Approximate values from a learned model for materials that may not exist (not calculations)

crystal; symmetry; functional; shear modulus [GPa]
PdPt3Bi4; P-3m1; ML-DFT (r2SCAN); 28